MgMnV(SbO4)2F2 in P-1, for T = 300 K / ML-r2SCAN+U / median relaxation time τ of the heat carriers 7.4 ps
Ba2Y3HgAsSe5 in P422, for T = 300 K / ML-r2SCAN+rVV10 / median relaxation time τ of the heat carriers 7.5 ps
apatite-type Sr5(PO4)3F, for T = 300 K / ML-r²SCAN / median relaxation time τ of the heat carriers 4.4 ps
KGdTe2 in R-3m, for T = 300 K / ML-r2SCAN+rVV10 / median relaxation time τ of the heat carriers 12.2 ps
CoSbS3 in Pnma, for T = 300 K / ML-r²SCAN / median relaxation time τ of the heat carriers 5.4 ps
MgZn3O4 in I-42m, at 300 K / ML-r²SCAN / median relaxation time τ of the heat carriers 39.9 ps
Th2SiAu4O12 in Cm, for T = 300 K / ML-r²SCAN / median relaxation time τ of the heat carriers 18.8 ps
CsAlW2O8 in R-3m, for T = 300 K / ML-r2SCAN+rVV10 / median relaxation time τ of the heat carriers 1.86 ps
SrTiGe3O9 in R3, for T = 300 K / ML-r²SCAN / median relaxation time τ of the heat carriers 4.8 ps
Hf2CdHg2S9 in I-4, for T = 300 K / ML-r²SCAN / median relaxation time τ of the heat carriers 11.7 ps
Zn3Te2Se in Cc, for T = 300 K / ML-r2SCAN+rVV10 / median relaxation time τ of the heat carriers 87 ps
CsBaCaPaAg2P4 in C2/c, for T = 300 K / ML-r2SCAN+rVV10 / median relaxation time τ of the heat carriers 12.1 ps
CrPTeS3 in C2/m, at 300 K / ML-r2SCAN+rVV10 / median relaxation time τ of the heat carriers 28.0 ps
Be4Te3O in P-4m2, at 300 K / ML-r²SCAN / median relaxation time τ of the heat carriers 33.9 ps
BaCd5S6 in C2/m, for T = 300 K / ML-r2SCAN+rVV10 / median relaxation time τ of the heat carriers 5.1 ps
In2Cu4PoB2S7 in Pc, for T = 300 K / ML-r²SCAN / median relaxation time τ of the heat carriers 11.8 ps
GdGeSbO6 in P42nm, for T = 300 K / ML-r²SCAN / median relaxation time τ of the heat carriers 12.5 ps
Sr3Li4Si2Ge2 in P-43m, for T = 300 K / ML-r²SCAN / median relaxation time τ of the heat carriers 10.1 ps
RbVOI4 in C2, for T = 300 K / ML-r2SCAN+rVV10 / median relaxation time τ of the heat carriers 4.05 ps
LiBe2AlSe4 in I-4, for T = 300 K / ML-r²SCAN / median relaxation time τ of the heat carriers 54 ps
Ga2SeO in P-3m1, for T = 300 K / ML-r2SCAN+rVV10 / median relaxation time τ of the heat carriers 28.7 ps
NdPO3 in P21/c, for T = 300 K / ML-r²SCAN / median relaxation time τ of the heat carriers 12.3 ps
MnCl2 in Cmce, for T = 300 K / ML-r2SCAN+U+rVV10 / median relaxation time τ of the heat carriers 5.7 ps
Gd2SiO5 in C2/c, at 300 K / ML-r²SCAN / median relaxation time τ of the heat carriers 10.6 ps
SrS2 in I4/mcm, for T = 300 K / ML-r2SCAN+rVV10 / median relaxation time τ of the heat carriers 7.1 ps
Mg2CoCr3S8 in R-3m, for T = 300 K / ML-r²SCAN / median relaxation time τ of the heat carriers 35.3 ps
Y6IrO12 in R-3, for T = 300 K / ML-r²SCAN / median relaxation time τ of the heat carriers 12.9 ps
Mg4Te3Se in P-4m2, for T = 300 K / ML-r²SCAN / median relaxation time τ of the heat carriers 55 ps
SnMoO4 in I41/a, at 300 K / ML-r²SCAN / median relaxation time τ of the heat carriers 1.83 ps
Sr2NiGeP2O8F2 in Cc, for T = 300 K / ML-r²SCAN / median relaxation time τ of the heat carriers 4.2 ps
CaNdCuS3 in P4322, for T = 300 K / ML-r²SCAN / median relaxation time τ of the heat carriers 9.6 ps
Lu3Mn2CuF15 in R32, for T = 300 K / ML-r²SCAN / median relaxation time τ of the heat carriers 6.3 ps